amorphous Hf0.78Y0.22O1.446N0.296 by ML-r2SCAN (remark: a learned potential made the glass) → ε(0) 21
ErSnBi2 (#164), (11-20) slab by ML-RPBE → ΔE_H (RPBE) 0.1 eV
LaSc0.25Y0.75O3/La0.5Y0.5InO3 on BiSc0.25In0.75O3(001) by an ML model of a dielectric-dependent hybrid with spin–orbit coupling (remark: this method failed a lab check) → barrier height for electrons going from LaSc0.25Y0.75O3 to La0.5Y0.5InO3 -1.9 eV
Al0.75Ga0.25As/In0.25Al0.125Ga0.625P heterojunction grown on In0.375Al0.625As(001) by ML-HSE06 with spin–orbit coupling (remark: this method failed a lab check) → barrier height for electrons going from Al0.75Ga0.25As to In0.25Al0.125Ga0.625P -0.1 eV
1L-phosphorene on a Zn (10-10) electrode by ML-r²SCAN+rVV10 → work of separation without relaxation 0.5 J m⁻²
Na4V2O7 (C2/m) by ML-r2SCAN → electron band mass 9 m₀
AgAlO2 (#194), N_{O} by ML-r²SCAN with HSE06 band edges (remark: further charges may be stable) → (+/0) defect level above the top of the valence band 0.3 eV
Sm3GaS6 (#58), (010) slab by ML-r2SCAN → surface energy per unit area 0.8 J m⁻²
solid solution of fluorine in silver at a temperature of 600 K by ML-r2SCAN → free energy of grain boundary segregation -0.6 eV
LaZr4Fe6Sn12Rh7 (#38) by ML-r2SCAN → plasma frequency 1.9 eV
film of Pnma Cr3C2 (001) on Fm-3m HfO2 (111) by ML-r²SCAN+rVV10 with HSE06 band edges (remark: this method failed a lab check) → Schottky barrier Φ_n 1.6 eV
Y6AsSb2Se3 (#12) by ML-r²SCAN+rVV10 → shear modulus μ 47 GPa